Formula	Space group	Method	Remark	Result
a-Zn₀.₅₃W₀.₂Ge₀.₁₆Si₀.₁₁O₁.₆₇	-	ML-r2SCAN+rVV10	a learned potential made the glass	elastic modulus (E) 65 GPa
K2SbF5	Cmcm	ML-r2SCAN meta-GGA	-	clamped-ion dielectric permittivity ε(∞) 2.21